Estimates for ideal, clean interfaces

Formula & Functional & Remark & Interfacial work of separation [J m⁻²] \\
\hline
BaSnF6(01-12) grown on cubic C(100) & surrogate r2SCAN+rVV10 & - & 0.5 \\
tetragonal CuGaS$_2$ (101)/orthorhombic InGaN$_2$ (100) [wurtzite (11-20)] stack & surrogate r2SCAN+rVV10 & - & 1.1 \\
cubic CoSi$_2$ (111)/fluorite-type DyH$_2$ (111) stack & surrogate r2SCAN+rVV10 & - & 2.9 \\
Pm-3m SrHg(100) on Fddd TiSi2(111) & surrogate r2SCAN+rVV10 & - & 1.9 \\
Pmmn RuB2(001) on Cmcm V2B3(010) & surrogate r2SCAN+rVV10 & - & 5.2 \\
TaN (10$\bar{1}$0) [P$\bar{6}$2m]/cubic LiI (100) stack & surrogate r2SCAN+rVV10 & this method failed a lab check: work of separation & 1.2 \\
rhombohedral GeSb$_2$Te$_4$ (0001)/CdSb-type ZnAs (001) stack & surrogate r2SCAN+rVV10 & - & 0.3 \\
MAX-phase Ti$_2$GaN (0001)/antifluorite K$_2$Te (111) stack & surrogate r2SCAN+rVV10 & this method failed a lab check: work of separation & 1 \\
rhombohedral Ba$_2$PCl (0001)/rhombohedral InSe (0001) stack & surrogate r2SCAN+rVV10 & - & 0.2 \\
cementite-type Cr$_3$C (010)/rhombohedral Bi$_4$Te$_3$ (10$\bar{1}$4) stack & surrogate r2SCAN+rVV10 & this method failed a lab check: work of separation & 3.2 \\
orthorhombic BaAg$_2$ (011)/tetragonal Ba$_2$ZnN$_2$ (110) stack & surrogate r2SCAN+rVV10 & this method failed a lab check: work of separation & 0.7 \\
cubic PbTe (110)/cubic SrTiO$_3$ (110) stack & surrogate r2SCAN+rVV10 & - & 0.5 \\